{"formula": "SnCuMg6", "sg": "P4/mmm, No. 123", "xc": "ML-DFT (r2SCAN)", "remark": "probably metallic, and in good metals electrons carry most of the heat", "minimum lattice thermal conductivity [W/(m K)]": 0.78}
{"formula": "GaOs4Co3", "sg": "P4/mmm, No. 123", "xc": "ML-DFT (r2SCAN)", "spin polarisation at Fermi level [%]": -9}
{"formula": "BaBe2Ge2O7", "sg": "Pmn21", "xc": "ML-r2SCAN shifted to the HSE06 gap", "birefringence at 589 nm": 0.023}
{"formula": "a-Ti0.75Sn0.25O1.479N0.347", "xc": "ML-r2SCAN+rVV10", "remark": "a learned potential made the glass", "mean bond length [Å]": 2.03}
{"formula": "C21H19P", "sg": "P1", "case": "C vacancy, in the growth that favours it most", "xc": "ML-r2SCAN with HSE06 band edges", "remark": "further charges may be stable", "formation energy with Fermi level at valence band top (charge +2) [eV]": 1.4}
{"formula": "Ca3N6Ga2", "sg": "Im-3m, No. 229", "xc": "ML-DFT (r2SCAN)", "daylight through a 10 nm film [%]": 77}
{"formula": "PdAg6NiBa8", "sg": "P21, No. 4", "xc": "ML-DFT (r2SCAN)", "mean interband ε2 from 800 to 2500 nm": 23}
{"formula": "Rb5Rh5Se3S2O5", "sg": "R3m", "xc": "ML-r2SCAN+SOC", "r2SCAN gap with the coupling [eV]": 1.1}